formula	theory	remark	work of separation with slabs frozen at the interface geometry [J m⁻²]
HfO<sub>2</sub> with a Co<sub>3</sub>Fe overlayer, interfacial oxygen 7 nm⁻²	ML-DFT (r2SCAN)	a learned potential made the glass	2.69
crystalline Ru3Nb on amorphous SiO2	ML-DFT (r2SCAN)	a learned potential made the glass	1.50
HfSiO<sub>4</sub> with a LuPt overlayer	ML-DFT (r2SCAN)	a learned potential made the glass	1.96
ZrO<sub>2</sub> with a Zr<sub>3</sub>Ba overlayer	ML-DFT (r2SCAN)	a learned potential made the glass	2.83